ML estimates (not first-principles results).

Q: What does ML-DFT-r2SCAN give for amorphous Si0.65La0.3Ta0.05Ox (remark: a learned potential made the glass)?
A: The ΔE_f is -3.17 eV atom⁻¹.

Q: What does an ML model of a dielectric-dependent hybrid with spin–orbit coupling give for β-Al0.75In0.25GaO3/β-In0.5Ga1.5O3 on β-AlGaO3(010) (remark: this method failed a lab check)?
A: The CBO (β-In0.5Ga1.5O3 relative to β-Al0.75In0.25GaO3) is -1.08 eV.

Task: estimate the ML-DFT-r2SCAN result for largely disordered TiW/a-HfSiO4, with 7 interfacial O atoms per nm² (remark: a learned potential made the glass; this method failed a lab check).
Answer: effective work function of the metal on the dielectric 4.39 eV

Q: What does ML-DFT-r2SCAN give for Y and Au on each other's sites in Y2CuAu in P21/m (charge: 0)?
A: The formation energy of a close antisite pair is 2.54 eV.

Q: What does ML-DFT-r2SCAN give for BrCsO3 in #108 (temperature: 300)?
A: The mean κ_lat at 300 K with no phonon–isotope scattering (r2SCAN phonon BTE) is 0.84 W/m-K.

Q: What does ML-DFT-r2SCAN give for Yb2TiO4(CO3) in P-1?
A: The effective hole mass is 7.2 mₑ.

Q: What does ML-DFT-r2SCAN give for MgNiPb2Se4 in #166 (remark: without LO-TO splitting)?
A: The highest-frequency Γ mode without LO–TO splitting is 248 cm^-1.

Task: estimate the ML-DD-RSH-CAM with spin-orbit coupling result for InLi2NdSe4 in #152 (remark: 4f levels left out).
Answer: predicted energy band gap 2.93 eV

Q: What does ML-DFT-r2SCAN give for amorphous Si0.58La0.19Y0.17Ti0.06Ox (remark: a learned potential made the glass)?
A: The predicted band gap including tail states is 3.75 eV.

Q: What does ML-DFT-r2SCAN give for Ag3LaO12Ti4 in #204?
A: The plasma frequency is 1.42 eV.

Task: estimate the ML-DFT-HSE06 result for Hf2N2O3Zr in #63.
Answer: predicted energy band gap 4.41 eV

Task: estimate the ML-DFT-HSE06 result for Ca3NpS3Te3Zn in #12.
Answer: predicted energy band gap 1.69 eV

Q: What does ML-DFT-r2SCAN give for ordered Cs0.5K3.5Br in #166?
A: The heat of formation is -0.72 eV atom⁻¹.

Task: estimate the ML-DFT-r2SCAN result for a dilute Au solute in V in P63/mmc.
Answer: solution energy relative to the elemental solute -0.52 eV

Task: estimate the ML-r2SCAN+rVV10 result for Ni3P (110) grown on Cs2PtCl6 (111) (remark: this method failed a lab check).
Answer: work per unit area to separate the interface into two free surfaces 0.54 J/m²

Task: estimate the ML-DFT-r2SCAN result for Cl3Sc in #194.
Answer: compression modulus 12.6 GPa

Q: What does ML-DFT-r2SCAN give for As3Cd2Cl3N2U2 in #15?
A: The heat of formation is -1.13 eV atom⁻¹.

Task: estimate the ML-DFT-r2SCAN result for the (1 1 0) facet of LaN3O3SrTa2 in #26.
Answer: ionisation energy 4.82 eV

Task: estimate the ML-r2SCAN+rVV10 result for the (1 0 2) facet of Br4InLi in #14.
Answer: specific surface energy 0.17 J/m²

Task: estimate the ML-DFT-r2SCAN result for a-SiO2/(La,Na)O_x/a-HfO2 (La:Na = 50:50 in the interlayer) (remark: a learned potential made the glass; this method failed a lab check; the HfO2 is largely crystalline).
Answer: ΔV_T -1.200 V

Q: What does ML-r2SCAN+U give for the (0 0 1) facet of MnO24Se6Te2W3 in #14?
A: The specific surface energy is 0.31 J/m².

Task: estimate the ML-r2SCAN+U result for AsMnO6Rb2 in #14 (absolute temperature 300 K).
Answer: κ_L (isotopically pure) 1.59 W/m-K

Task: estimate the ML-DFT-r2SCAN result for the (1 0 1) facet of K4MoO5 in #82.
Answer: specific surface energy 0.26 J/m²

Q: What does ML-r2SCAN+rVV10 give for Y(0001) on SrMoO3(110) (cubic perovskite structure) (remark: this method failed a lab check)?
A: The reversible work per unit area to separate the interface into two free surfaces is 3.06 J/m².